Estimates from a network trained on simulations for real and hypothetical materials (not calculations).

With ML-r2SCAN, we obtain for Rb2AlH4F in #182 (remark: without LO-TO splitting) a maximum zone-center phonon frequency (no LO-TO splitting) of 1679 cm⁻¹. Calculations on melt-quenched amorphous hafnium zinc germanium silicon oxide (Zn/(Hf+Zn+Ge+Si) = 0.3, Ge/(Hf+Zn+Ge+Si) = 0.21, Si/(Hf+Zn+Ge+Si) = 0.15) with ML-r²SCAN+rVV10 (remark: a learned potential made the glass) yield a Young's modulus (Y) of 100 GPa. Calculations on Ba6Mg4Zr2GaSn9Au12 in #8 with ML-r2SCAN yield a formation energy from the elements of -0.67 eV per atom. Calculations on melt-quenched amorphous Si-Ge-Te-Se (37 at.% Ge, 11 at.% Te and 8 at.% Se, balance Si) with ML-r2SCAN (remark: a learned potential made the glass) yield a static relative permittivity of 17.5. With ML-r²SCAN+U, we obtain for Sr2LaSbO6 in #148 a K_0 of 125 GPa. Calculations on Cs2SbOF5 in #107 with ML-r2SCAN yield an electron effective mass m* of 0.74 m_e. Calculations on CaZr5TiGa6Ag4 in #221 with ML-r2SCAN yield an ω_p of 2.40 eV. With ML-RPBE, we obtain for a Ca2Ir2Al3(201) slab in #12 an adsorption energy of atomic oxygen at the GGA-RPBE level of -1.68 eV. Calculations on BaPt3GeB in #63 with ML-r2SCAN yield an ω_p of 3.35 eV. Calculations on F-43m BP(111)A on Fd-3m Si(100) with ML-r²SCAN+rVV10 with HSE06 band edges yield a band offset VBM(BP) − VBM(Si) of -0.33 eV. With ML-r²SCAN+U, we obtain for Ca4SiO2 in #12 an effective mass of holes of 0.45 m_e. With ML-HSE06+D3, we obtain for CuHgTeI in #51 an estimated E_gap of 1.86 eV. Calculations on melt-quenched amorphous silicon boron aluminum oxide (B/(Si+B+Al) = 0.19, Al/(Si+B+Al) = 0.15) with ML-r²SCAN+rVV10 (remark: a learned potential made the glass) yield a Young's modulus (Y) of 60 GPa. Calculations on an InAlP (68.75% In)/GaAsP (43.75% P) heterostructure on a (001) Zn0.5625Mg0.4375Se substrate with ML-HSE06 + spin-orbit coupling (remark: this method failed a lab check) yield a band offset CBM(GaAs0.5625P0.4375) − CBM(In0.6875Al0.3125P) of -0.13 eV. With ML-r2SCAN, we obtain for Cs2In4O7 in #51 an ε_inf of 3.90. Calculations on melt-quenched amorphous Se-As-Zr-S (25 at.% As, 18 at.% Zr and 12 at.% S, balance Se) with ML-r²SCAN+rVV10 (remark: a learned potential made the glass) yield a formation energy E_f of -0.57 eV per atom. With ML-r²SCAN+rVV10, we obtain for bilayer CaHCl (remark: this method failed a lab check) an ideal work of separation of 0.363 J m⁻². With ML-r²SCAN+rVV10, with PBEsol+U's ε∞, we obtain for Ba2InSbS5 in #62 a static dielectric constant κ of 16.2. Calculations on a S-on-Ba antisite (S_Ba) in RbBaCaH3S in #129 with ML-r²SCAN+rVV10 with HSE06 band edges (remark: further charges may be stable) yield a (+1/0) thermodynamic transition level above the valence band edge of 1.13 eV. With ML-r2SCAN, we obtain for a neutral vacant Ti site (Va_Ti) in TiRh2GaAs2 in #194 (under titanium-rich conditions) a formation energy E_f of 2.46 eV. With ML-r²SCAN+rVV10, we obtain for the P63/mcm Ti5Si3(0001)/P4/mmm MnPt(110) interface (remark: this method failed a lab check) a work of separation W_sep of 3.96 J m⁻². Calculations on Na3Y3NpS8 in R-3m with ML-r2SCAN (remark: without LO-TO splitting) yield a maximum zone-center phonon frequency (no LO-TO splitting) of 298 cm⁻¹. Calculations on La6CoIn2 in #189 with ML-r²SCAN, quasi-harmonic to first order yield a r2SCAN-calculated average linear thermal expansivity at room temperature of 13.0 ×10⁻⁶ K⁻¹. Calculations on a ScAg2Zn(111) slab in #38 with ML-r2SCAN yield a workfunction of 3.91 eV.